Output of a DFT surrogate (not first-principles results).

tetragonal CoCaGeF (P4/nmm, No. 129) was studied in ML-r2SCAN, where its Debye temperature equals 391 K.
ZrIr2 on diamond(111) was studied in ML-r2SCAN with HSE06 band edges (remark: this method failed a lab check), where its hole barrier equals 1.3 eV.
Within ML-r2SCAN, orthorhombic Zn4Au2Th (Cmmm, No. 65) is found to have a permittivity at 633 nm (ε2) of 24.
Within ML-r2SCAN, ScMg3Al2 (P-3m1) is found to have an interband ε2 (1.25 eV) of 35.
Within ML-r2SCAN+rVV10, monoclinic Y4C2Cl5 (C2/m, No. 12) is found to have a reflectance (450 nm) of 23 %.
Na2Ti2O5 (Ima2) was studied in ML-r2SCAN, where its distance to the next conduction band equals 0.1 eV.
Within ML-r2SCAN+rVV10 shifted to the HSE06 gap, orthorhombic TiSiTe3Se (Cmc2_1, No. 36) is found to have an onset of direct absorption at 10 per μm of 1.6 eV.
Within ML-r2SCAN+rVV10, rhombohedral Mg2In2Ga2Co2Sb2Pd5 (R3m, No. 160) is found to have a volume of 17 Å³/atom.
Within ML-r2SCAN, tetragonal GaPt4Mg3 (I4/mmm, No. 139) is found to have a Young's modulus of 187 GPa.
Within ML-r2SCAN+rVV10, hexagonal HfDy3Sb5 (P6_3/mcm, No. 193) is found to have a density of 9 g/cm³.
Within ML-r2SCAN, trigonal Zr2CN4 (P-3m1, No. 164) is found to have a hole mass (in the ab plane) of 1.6 m_e.
Within ML-r2SCAN, orthorhombic GaVY(100) surface (Pnma, No. 62) is found to have a tensile surface stress averaged over directions of 0.9 N/m.
the CaS(100)/hexagonal MoS2(0001) heterointerface was studied in ML-r2SCAN+rVV10 with HSE06 band edges, where its conduction offset (film less substrate) equals 2.1 eV.
tetragonal CoMg4 (I4/mmm, No. 139) was studied in ML-r2SCAN, where its spin polarisation at Fermi level equals 3 %.
Within ML-r2SCAN, tetragonal Pt3Au4CuLa2 (P-4m2, No. 115) is found to have a rms Fermi velocity of 5.4 ×10⁵ m/s.
orthorhombic Ga3Ag4Sr2 (Cmce, No. 64) was studied in ML-r2SCAN, where its lowest plasmon equals 10 eV.
Within ML-r2SCAN, rhombohedral NiFe2Zn6Ti3Ho6 (R-3m, No. 166) is found to have an interband ε2 (3 eV) of 13.
Within ML-r2SCAN, orthorhombic AlBaP (Pmc2_1, No. 26) is found to have a transverse sound speed of 2.8 km/s.
Within ML-r2SCAN, monoclinic Ag5SF2 (Cm, No. 8) is found to have an interband ε2 (5 eV) of 4.8.
Pm-3m HoRh(110) on Pm-3m SrTiO3(110), fit 2 was studied in ML-r2SCAN+rVV10, where its shortest distance across equals 2.1 Å.
monoclinic Al4Sc2Ba6O15 (P2/c, No. 13) was studied in ML-r2SCAN, of the electrons alone, at long wavelengths, where its refractive index equals 1.9.
Within ML-r2SCAN, rhombohedral Zn6TlMn3Ac3 (R-3m, No. 166) is found to have an interband ε2 (1.5 eV) of 30.
rhombohedral CoMg2F6(11-20) surface (R3, No. 146) was studied in ML-r2SCAN+U, where its filled surface states above valence top equals 0.42 eV.
Within ML-r2SCAN+rVV10, trigonal Be7Cs12HBr8Cl17 (P3m1, No. 156) is found to have a volume of 32 Å³/atom.
Within ML-r2SCAN+rVV10 with HSE06 band edges, a N_Se center in rhombohedral InBiSe3 (R3m, No. 160) (in the growth that favours it most) (remark: further charges may be stable) is found to have a formation energy with Fermi level at valence band top (charge -1) of 3.4 eV.
orthorhombic Be2Ca2SiSb2S11 (Cmc2_1, No. 36) was studied in ML-r2SCAN+rVV10, where its hole density of states mass equals 3.6 m_e.
monoclinic Ag3GeF7 (Cm, No. 8) was studied in ML-r2SCAN, where its cohesive energy with spin-orbit coupling equals 3.5 eV/atom.
Within ML-r2SCAN + SOC, monoclinic CdCu2GeO4 (C2/c, No. 15) is found to have a r2SCAN gap with the coupling of 0.5 eV.
trigonal CdLaKCl6 (P-31c, No. 163) was studied in ML-r2SCAN+rVV10 shifted to the HSE06 gap, where its birefringence at 589 nm equals 0.04.
Within ML-r2SCAN, monoclinic Pd2YZn (P2_1/m, No. 11) is found to have a resistivity times mean free path of 15 ×10⁻¹⁶ Ω m².
Within ML-r2SCAN+rVV10, Li2TcI6 (R-3) is found to have an electron density of states mass of 6 m_e.
GdSi2 on β-Ga2O3(100) was studied in ML-r2SCAN with HSE06 band edges (remark: this method failed a lab check; 4f levels left out), where its hole barrier equals 4.1 eV.